Machine-learning estimates, not calculations

estimated HSE06 predicts that V_As-Li_i in aluminium arsenide (AlAs) (remark: shallow levels aren't counted) has a transition level above valence band (+2/0) of 0.9 eV.
estimated HSE06 predicts that Mn_Hf-N_O in ferroelectric orthorhombic hafnium dioxide (remark: shallow levels aren't counted) has a transition level above valence band (-1/-2) of 2.61 eV.
ML-predicted HSE06 predicts that Na on Cu's site next to interstitial Be in Cu2O (space group Pn-3m) (remark: shallow levels aren't counted) has a transition level above valence band (+1/0) of 1.49 eV.
estimated HSE06 gives a substitutional Ba impurity at the Si site adjacent to vanadium at an interstitial site in β-trisilicon tetranitride (remark: shallow levels aren't counted) a transition level above valence band (0/-1) of 3.36 eV.
ML-estimated HSE06 gives Mo on Ga's site next to a vacancy of Ga in zinc-blende GaAs (space group F-43m) (remark: shallow levels aren't counted) a transition level above valence band (0/-1) of 0.25 eV.
surrogate HSE06 gives P_O-Sn_Si in low quartz (silicon(IV) oxide) (remark: shallow levels aren't counted) a transition level above valence band (+1/0) of 2.97 eV.
estimated HSE06 predicts that Al_In-Ca_In in bixbyite indium sesquioxide (remark: shallow levels aren't counted) has a transition level above valence band (+2/+1) of 0.13 eV.
ML-HSE06 predicts that Cr_Si-Te_Si in elemental silicon (Si) (remark: shallow levels aren't counted) has a transition level above valence band (+2/+1) of 0.67 eV.